Estimated by a model fitted to DFT

We ran estimated HSE06 on Na_i–W_Al in wurtzite aluminium nitride and found that its binding energy (positive if they attract) (W_Al(+2) + Na_i(+1) → W_Al–Na_i(+3)) is -0.91 eV.
When Te_O–Nb_Hf in monoclinic hafnium dioxide (P2_1/c, no. 14) is calculated with surrogate HSE06, the binding energy (positive if they attract) (Nb_Hf(+1) + Te_O(+4) → Nb_Hf–Te_O(+5)) is -0.41 eV.
We ran estimated HSE06 on Re_Ga–Ag_Ga in wurtzite gallium(III) nitride (P6_3mc, no. 186) and found that its binding energy (positive if they attract) (Fermi level at the conduction band's bottom) is 0.39 eV.
When Be on Si's site next to In on C's site in 3C-SiC (F-43m) is calculated with ML-HSE06, the binding energy (positive if they attract) (Be_Si(0) + In_C(+1) → Be_Si–In_C(+1)) is 3.54 eV.
We ran ML-estimated HSE06 on Na_Si–F_O in alpha-quartz silicon dioxide (P3_221, no. 154) and found that its binding energy (positive if they attract) (Fermi level at the conduction band's bottom) is -0.49 eV.
We ran ML-estimated HSE06 on Re_Al–Mo_Al in corundum (aluminium oxide) and found that its binding energy (positive if they attract) (Mo_Al(+3) + Re_Al(+2) → Mo_Al–Re_Al(+5)) is -2.29 eV.